graphite/ML α-In<sub>2</sub>Se<sub>3</sub> (octahedral In down) junction by ML-r²SCAN+rVV10 -> unrelaxed interfacial cleavage energy 0.3 J/m^2
Pd(110)/ML α-In<sub>2</sub>Se<sub>3</sub> (tetrahedral In down) junction by ML-r²SCAN+rVV10 -> unrelaxed interfacial cleavage energy 1.7 J/m^2
monolayer BiOBr on Pd(111) by ML-r²SCAN+rVV10 -> unrelaxed interfacial cleavage energy 0.6 J/m^2
Os(10-10)/ML PtS<sub>2</sub> junction by ML-r²SCAN+rVV10 -> unrelaxed interfacial cleavage energy 3.0 J/m^2
Pd(111)/ML PtTe<sub>2</sub> junction by ML-r²SCAN+rVV10 -> unrelaxed interfacial cleavage energy 1.9 J/m^2
monolayer PtSe2 on ZrSiS by ML-r²SCAN+rVV10 -> unrelaxed interfacial cleavage energy 0.3 J/m^2
Ti<sub>2</sub>CCl<sub>2</sub>/ML α-In<sub>2</sub>Se<sub>3</sub> (tetrahedral In down) junction by ML-r²SCAN+rVV10 -> unrelaxed interfacial cleavage energy 0.2 J/m^2
NiSi<sub>2</sub>(111)/ML ZrS<sub>3</sub> junction by ML-r²SCAN+rVV10 -> unrelaxed interfacial cleavage energy 0.4 J/m^2